Rough figures, taken from calculations and perturbed at random

## zinc-blende gallium arsenide, Be–S complex (Be(Ga)–S(As))
approximate HSE06 results
binding energy (positive if they attract) (between neutral defects): 1.96 eV

## baddeleyite (zirconia), Ca–Y complex (Ca(Zr)–Y(Zr))
approximate HSE06 results
remark: the host may rearrange around Ca_Zr–Y_Zr(0); the host may rearrange around Ca_Zr(0)
binding energy (positive if they attract) (Ca_Zr(0) + Y_Zr(0) → Ca_Zr–Y_Zr(0)): 0.49 eV

## beta-silicon nitride (space group P6_3/m, no. 176), Mg–vacancy complex (Mg(Si)–V(N))
approximate HSE06 results
transition level above valence band (+1/-1): 1.12 eV

## HfSiO4 (space group I41/amd), P on Si's site next to a vacancy of Hf
approximate HSE06 results
remark: P_Si–v_Hf can rearrange into a lower defect; v_Hf(-4) may not be converged
binding energy (positive if they attract) (P_Si(+1) + v_Hf(-4) → P_Si–v_Hf(-3)): 1.82 eV

## periclase (magnesium oxide), Na–vacancy complex (Na(Mg)–V(Mg))
approximate HSE06 results
binding energy (positive if they attract) (Na_Mg(-1) + v_Mg(-2) → Na_Mg–v_Mg(-3)): -0.59 eV

## cubic gallium antimonide, Si–Te complex (Si(Sb)–Te(Sb))
approximate HSE06 results
binding energy (positive if they attract) (between neutral defects): 0.83 eV

## LiTaO3 (space group R3c), F migration by the vacancy mechanism, rhombohedral, on O's site, paired with a vacancy of O, charge +1
approximate r2SCAN results
migration barrier (at least along [1 2 -1]): 2.13 eV

## diamond cubic silicon (space group Fd-3m, no. 227), Pt–Zn complex (Pt(Si)–Zn(Si))
approximate HSE06 results
transition level below conduction band (0/-1): 0.14 eV

## wurtzite zinc oxide (space group P6_3mc, no. 186), Cl–S complex (Cl(O)–S(O))
approximate HSE06 results
binding energy (positive if they attract) (between neutral defects): 0.29 eV

## monoclinic hafnium oxide, Sc–Y complex (Sc(Hf)–Y(Hf))
approximate HSE06 results
remark: the host may rearrange around Sc_Hf–Y_Hf(+2); the host may rearrange around Sc_Hf(+1); the host may rearrange around Y_Hf(+1)
binding energy (positive if they attract) (Fermi level at the host's own trapped hole's level): 1.41 eV

## wurtzite GaN (space group P63mc), Al on Ga's site next to Sn on Ga's site
approximate HSE06 results
binding energy (positive if they attract) (between neutral defects): -0.14 eV

## ZnS (space group F-43m), Na migration by the vacancy mechanism, zinc-blende, on Zn's site, paired with a vacancy of Zn, charge -3
approximate r2SCAN results
remark: The guest and the vacancy have formal charges of one sign, so they may repel, and be kept together only by the definition; In r2SCAN a form with the empty site further from the guest, or the host further rearranged, lies up to 0.3 eV below the lowest compact form; The r2SCAN search in 216 sites also met a path whose top is at only about 0.9 eV
migration barrier (in all three dimensions): 1.68 eV

## monoclinic gallium oxide, S–O complex (S(O)–O(i))
approximate HSE06 results
binding energy (positive if they attract) (S_O(0) + O_i(-2) → S_O–O_i(-2)): -0.17 eV

## zircon-type ZrSiO4, diffusion of interstitial W, q=+6
approximate r2SCAN results
migration barrier (along [0 0 1]): 1.2 eV

## cuprite cuprous oxide, diffusion of interstitial H, q=-1
approximate HSE06 results
remark: The lowest form's or the saddle's largest moves, in the smaller cell and then in HSE06, add up to over 0.8 Å, so HSE06's value is less sure
migration barrier (in all three dimensions): 0.47 eV

## IGZO (space group P2/m, no. 10), Ga–vacancy complex (Ga(Zn)–V(Zn)), an ordered alloy
approximate HSE06 results
binding energy (positive if they attract) (Ga_Zn(+1) + v_Zn(-2) → Ga_Zn–v_Zn(-1)): 0.8 eV